Estimates for ideal, clean interfaces

Pm-3m ZrRu(110) on P-3m1 PtSe2(0001) was studied in ML-predicted r2SCAN+rVV10, where its work of separation equals 2.22 J/m².

a film of orthorhombic silicon diselenide (100) on monoclinic aluminum niobate (001) was studied in ML-predicted r2SCAN+rVV10, where its work of separation equals 0.15 J/m².

Within ML-predicted r2SCAN+rVV10, a film of cubic lanthanum dihydride (111) on orthorhombic molybdenum diphosphide (111) is found to have a work of separation of 2.23 J/m².

scandium(0001) on top of C54-structured titanium disilicide (111) was studied in ML-predicted r2SCAN+rVV10 (remark: this method has passed no lab check, and failed one on pairs that react), where its work of separation equals 3.33 J/m².

Within ML-predicted r2SCAN+rVV10, a film of hexagonal LaCu2(10-11) on tetragonal tantalum borate (110) (remark: this method failed a lab check: work of separation) is found to have a work of separation of 1.23 J/m².

P-3m1 TiTe2(0001) on I4/mmm Tb2O2Te(101) was studied in ML-predicted r2SCAN+rVV10 (remark: this method failed a lab check: work of separation), where its work of separation equals 0.5 J/m².

Within ML-predicted r2SCAN+rVV10, a film of hexagonal AuSn(10-10) on cubic lanthanum tristannide (111) is found to have a work of separation of 1.27 J/m².

Within ML-predicted r2SCAN+rVV10, R-3m PtTe(0001) on P63/mmc ScTe(10-10) is found to have a work of separation of 0.45 J/m².

Within ML-predicted r2SCAN+rVV10, Fm-3m CeO2(111) on P-3m1 La2O3(01-11) is found to have a work of separation of 1.61 J/m².

Within ML-predicted r2SCAN+rVV10, a film of tetragonal titanium diantimonide (112) on trigonal barium antimonate (11-20) (remark: this method failed a lab check: work of separation) is found to have a work of separation of 2.53 J/m².

I4/mmm TiH2(101) on Pmn21 Ag3AsS4(110) was studied in ML-predicted r2SCAN+rVV10 (remark: this method failed a lab check: work of separation), where its work of separation equals 1.48 J/m².

a film of cubic lanthanum monosulfide (100) on cubic niobium iron antimonide (100) was studied in ML-predicted r2SCAN+rVV10 (remark: this method failed a lab check: work of separation), where its work of separation equals 2.18 J/m².

Within ML-predicted r2SCAN+rVV10, copper(111) on top of niobium nitride (001) (remark: this method has passed no lab check, and failed one on pairs that react) is found to have a work of separation of 2.11 J/m².

I41md TaP(001) on C2/m Ni3Sn4(100) was studied in ML-predicted r2SCAN+rVV10, where its work of separation equals 4.25 J/m².

P-3m1 Ni2In3(01-11) on Fm-3m Cu(110) was studied in ML-predicted r2SCAN+rVV10, where its work of separation equals 2.4 J/m².

Within ML-predicted r2SCAN+rVV10, a film of tetragonal NbIr(101) on trigonal silica(10-10) (remark: this method failed a lab check: work of separation) is found to have a work of separation of 2.78 J/m².

Within ML-predicted r2SCAN+rVV10, Fd-3m LuIr2(100) on Pm-3m NiAl(110) is found to have a work of separation of 3.69 J/m².

Within ML-predicted r2SCAN+rVV10, a film of cubic beryllium sulfide (110) on rhombohedral zirconium dichloride (0001) is found to have a work of separation of 0.26 J/m².

Within ML-predicted r2SCAN+rVV10, a film of cubic MgPd(111) on tetragonal germanium dioxide (100) (remark: this method failed a lab check: work of separation) is found to have a work of separation of 1.54 J/m².

Within ML-predicted r2SCAN+rVV10, a film of cubic thorium mononitride (100) on cubic cadmium oxide (100) (remark: this method failed a lab check: work of separation) is found to have a work of separation of 2.56 J/m².

a film of orthorhombic cobalt monoboride (001) on rhombohedral TlErS2(0001) was studied in ML-predicted r2SCAN+rVV10 (remark: this method failed a lab check: work of separation), where its work of separation equals 0.72 J/m².

Within ML-predicted r2SCAN+rVV10, a film of cubic TaIr3(110) on tetragonal digallium pentatelluride (101) (remark: this method failed a lab check: work of separation) is found to have a work of separation of 3 J/m².

Within ML-predicted r2SCAN+rVV10, a film of hexagonal ThIr5(0001) on rhombohedral Ti8C5(0001) is found to have a work of separation of 6.34 J/m².

a film of orthorhombic YGe(001) on hexagonal zirconium(10-10) was studied in ML-predicted r2SCAN+rVV10, where its work of separation equals 2.76 J/m².